melt-quenched amorphous titanium hafnium lanthanum oxide (Hf/(Ti+Hf+La) = 0.31, La/(Ti+Hf+La) = 0.3) was studied in ML-r²SCAN+rVV10 (remark: a learned potential made the glass), where its volumetric mass density equals 6.43 g cm⁻³.

Within ML-r²SCAN, Ni15Zn13Al4 (P4mm) is found to have a heat of formation of -0.33 eV per atom.

The point defect Pu(i) in orthorhombic BaPuS3 (Pnma) (Δμ at the growth limit of lowest defect ΔHf) was studied in ML-r²SCAN+rVV10 with HSE06 band edges (remark: further charges may be stable), where its formation energy with the Fermi level at midgap equals 1.20 eV.

orthorhombic MgFe10Zn3C (Fmm2) was studied in ML-r²SCAN, where its heat of formation equals 0.08 eV per atom.